Estimated by a model fitted to DFT

* h-BN, N_B-Li_i complex: surrogate HSE06 (remark: shallow levels aren't counted) +1/0 thermodynamic level (from VBM) 3.03 eV
* cubic CaF2, Hf substituting for Ca paired with Te substituting for F: ML-estimated HSE06 (remark: shallow levels aren't counted) ε(+3/+2) referenced to the valence band edge 2.71 eV
* low quartz (SiO2), K_i interstitial beside Ga in place of one O atom: estimated HSE06 (remark: shallow levels aren't counted) 0/-2 ionization level above the VBM 7.12 eV
* α-Al2O3, Be in place of one Al atom next to F at an O site: surrogate HSE06 binding energy in the neutral charge state 7.89 eV